Surrogate-model predictions

## alpha-quartz SiO2 (P3221), P on O's site next to interstitial H
ML-estimated HSE results
remark: shallow levels aren't counted
(2+/+) double donor level above the valence band: 1.39 eV

## sapphire (Al2O3), germanium-lithium pair (Ge_Al–Li_i)
surrogate HSE results
remark: shallow levels aren't counted
(0/-) acceptor level above the valence band: 7.1 eV

## InGaZnO4 (P2/m), Ag on In's site next to La on Ga's site, an ordered alloy
estimated HSE results
remark: shallow levels aren't counted
(+/0) donor level above the valence band: 0.38 eV

## wurtzite GaN (P63mc), Br on N's site next to interstitial Be
ML-estimated HSE results
remark: shallow levels aren't counted
(2+/0) transition level above the valence band: 3.07 eV

## ordered Hf0.5Zr0.5O2 (Pc), rhenium-tellurium pair (Re_Hf–Te_O), alloy in an ordered configuration
ML-HSE results
remark: shallow levels aren't counted
(-/2-) double acceptor level above the valence band: 4.75 eV

## bixbyite In2O3, aluminum-beryllium pair (Al_In–Be_In)
estimated HSE results
remark: shallow levels aren't counted
(0/-) acceptor level above the valence band: 1.33 eV

## 4H-SiC (P63mc), P on Si's site next to Te on C's site
ML-estimated HSE results
remark: shallow levels aren't counted
(0/-) acceptor level above the valence band: 3.12 eV

## 2H-WSe2 (P6_3/mmc), gallium-lithium pair (Ga_Se–Li_i)
ML-predicted HSE results
remark: shallow levels aren't counted
(+/0) donor level above the valence band: 0.14 eV

## monoclinic HfO2 (P21/c), Y on Hf's site next to interstitial Li
ML-HSE results
remark: shallow levels aren't counted
(+/0) donor level above the valence band: 0.28 eV

## monoclinic Ga2O3, lithium-beryllium pair (Li_Ga–Be_i)
surrogate HSE results
remark: shallow levels aren't counted
(+/0) donor level above the valence band: 0.84 eV

## β-Si3N4, zinc-iron pair (Zn_Si–Fe_i)
ML-predicted HSE results
remark: shallow levels aren't counted
(2+/+) double donor level above the valence band: 0.54 eV

## 2H-MoS2 (P63/mmc), vacancy of Mo next to interstitial Cr
ML-predicted HSE results
remark: shallow levels aren't counted
(0/-) acceptor level above the valence band: 0.51 eV